Values estimated by a neural network for possibly hypothetical materials

When Tl4HI2F (space group P2/m) is calculated with ML-r²SCAN+rVV10, the effective mass of holes is 0.49 m0.
When SiMoO₄ (space group I4₁/amd, tetragonal) is calculated with ML-r²SCAN+U, the effective mass of holes is 3.00 m0.
When Ba₂PuHfN₄ (space group P4mm, tetragonal) is calculated with ML-r²SCAN, the effective mass of holes is 1.38 m0.
When Na₂W₃S₄ (space group R-3, rhombohedral) is calculated with ML-r²SCAN, the effective mass of holes is 1.60 m0.
When KIn(CN)₄ (space group I4₁/a, tetragonal) is calculated with ML-r²SCAN, the effective mass of holes is 11.9 m0.
We ran ML-r²SCAN+rVV10 on SrAg₂SiS₄ (space group I222, orthorhombic) and found that its effective mass of holes is 0.45 m0.
We ran ML-r²SCAN+rVV10 on Cs3Gd3Zn3As2Se10S2 (space group C2/m) and found that its effective mass of holes is 1.48 m0.
We ran ML-r²SCAN on Tl₂Co₂OsSe₄ (space group P2₁/m, monoclinic) and found that its effective mass of holes is 1.86 m0.
We ran ML-r²SCAN+rVV10 on ZnC₄N₄H₂S₆ (space group Pbcn, orthorhombic) and found that its effective mass of holes is 4.4 m0.
We ran ML-r²SCAN+rVV10 on WMo3Se4O4 (space group P-6m2) and found that its effective mass of holes is 1.02 m0.
When Cs₂B₂Te₃O₁₃ (space group P2₁/c, monoclinic) is calculated with ML-r²SCAN, the effective mass of holes is 10.7 m0.
When CsLaV₂O₇ (space group P2₁/m, monoclinic) is calculated with an ML model of a calculation of effective masses (r²SCAN on HSE06's structure, without spin-orbit coupling), the avg. mh* is 7.8 m0.